# Approximate values from a learned model for possibly hypothetical materials (not first-principles results)

At the ML-r2SCAN level, neutral V_Mo in monoclinic AgBiMoO5 (C2/c) (Mo-rich) shows a defect formation energy of 10.85 eV. According to ML-r2SCAN, a neutral Ca vacancy in CaYPt10 (Pmmm) (Ca-rich) has a defect formation energy of 4.81 eV. At the ML-r2SCAN level, a neutral O vacancy in Sb2NbO6 (P42/mnm) (O-rich) shows a defect formation energy of 2.81 eV. According to ML-r2SCAN, neutral V_O in triclinic In7AlO12 (P-1) (O-rich) has a defect formation energy of 4.01 eV. At the ML-r2SCAN level, neutral V_Ga in monoclinic Na3GaP2 (P2/c) (Ga-rich) shows a defect formation energy of 2.82 eV. At the ML-r2SCAN level, neutral V_Sb in monoclinic LaSb2 (C2/c) (Sb-rich) shows a defect formation energy of 1.09 eV. At the ML-r2SCAN level, neutral V_O in rhombohedral Sc3CrO6 (R-3) (O-rich) shows a defect formation energy of 6.26 eV. At the ML-r2SCAN level, neutral V_Co in tetragonal FeCo4CuIn2 (P4/mmm) (Co-rich) shows a defect formation energy of 0.31 eV. According to ML-r2SCAN, neutral V_N in rhombohedral Li6SrHf2Zr2N8 (R-3m) (N-rich) has a defect formation energy of 3.90 eV. According to ML-r2SCAN, neutral V_Cu in monoclinic Cu2Pd3Sr (C2/m) (Cu-rich) has a defect formation energy of 0.75 eV. According to ML-r2SCAN, neutral V_Mg in orthorhombic Sr2Mg5Ga3 (Cmc21) (Mg-rich) has a defect formation energy of 0.95 eV. According to ML-r2SCAN, neutral V_Bi in orthorhombic Ba3Au2Bi2 (Cmmm) (Bi-rich) has a defect formation energy of 1.46 eV. According to ML-r2SCAN, neutral V_Pd in tetragonal Nb2PdTe6 (I-4) (Pd-rich) has a defect formation energy of 1.79 eV. According to ML-r2SCAN, neutral V_Fe in monoclinic FePd13 (C2/m) (Fe-rich) has a defect formation energy of 2.04 eV. At the ML-r2SCAN level, a neutral Ni vacancy in Ni3In7 (Im-3m) (Ni-rich) shows a defect formation energy of 0.82 eV. According to ML-r2SCAN, neutral V_O in monoclinic Be4CuNiGe4S12O2 (P2) (O-rich) has a defect formation energy of 4.25 eV.